Estimates, from a fitted model

Columns: ML-estimated energy gap [electron-volts]; ML-estimated bulk modulus B [gigapascals]; ML-estimated high-frequency dielectric constant
Rb2CdGeSe4: 2.4 20.5 4.86
Ge0.9408Sn0.0392Zr0.005Te: 0.63 35.7 38.4
Sb2Te0.77Se2.23 (No. 166): 0.42 43.0 37.8
RbNiZnBr5: 2.8 14.0 3.16
Na2Te3SbCu: 0.9 21.4 9.0
RbPrSiS4: 3.6 26.2 4.67
BaPrGe4N7: 3.3 138 5.4
Ga1.31Sb0.69Te0.15: 0.55 53 16.1
InSb0.99N0.01: 0.13 47.5 15.4
Sr2Zn0.34Ni0.66TeO6: 3.8 139 3.74
RhB(AsS3)2: 1.8 24.0 7.9
Ti0.99V0.01O2: 3.2 211 6.2
LiNbCo2: 0.40 170 23.9
Rb2SnBr4.9Cl1.1 (No. 225): 3.1 12.3 3.11
BrCs0.1K0.9: 7.0 14.8 2.34
BaMgSnSe4: 2.1 28.0 5.3